Surrogate-model predictions

compound & method & remark & W$_{sep}$ [J/m2] \\
\hline
Y$_{2}$C(0001) deposited on MoB(001) & surrogate r²SCAN+rVV10 & - & 3.48 \\
Pa-3 PdAs2(100) on Pnma PtSi(100) & surrogate r²SCAN+rVV10 & - & 2.11 \\
Ti(10$\bar{1}$1) deposited on Nb$_{3}$B$_{4}$(001) & surrogate r²SCAN+rVV10 & - & 4.78 \\
Ti$_{3}$InN(110) deposited on Sr$_{3}$GeO(100) & surrogate r²SCAN+rVV10 & this method failed a lab check: work of separation & 1.8 \\
Li$_{3}$Sb(110) deposited on Ca$_{3}$SiO(110) & surrogate r²SCAN+rVV10 & - & 0.87 \\
F-43m CdSe(100) on P4/nmm LaOBr(001) & surrogate r²SCAN+rVV10 & - & 0.41 \\
PdCoO$_{2}$(01$\bar{1}$2) deposited on Cr$_{2}$AlC(10$\bar{1}$0) & surrogate r²SCAN+rVV10 & - & 2.54 \\
InTaO$_{4}$(010)–Os(0001) interface & surrogate r²SCAN+rVV10 & this method failed a lab check: a work of adhesion's change between two substrates & 1.86 \\